These calculated values have been blurred a little, so none is exact

approximate DFT (r2SCAN) run on θ-Al2O3, Fe_i migration, singly positive, unpaired electrons: 3 finished: migration barrier along [0 1 0] = 0.31 eV
approximate DFT (r2SCAN) run on zinc blende GaAs, Li_i migration, singly positive finished: migration barrier for 3D diffusion = 0.86 eV
approximate hybrid DFT (HSE06) run on orthorhombic YF3, Ag_i migration, singly positive finished: migration barrier along [0 1 0] = 0.47 eV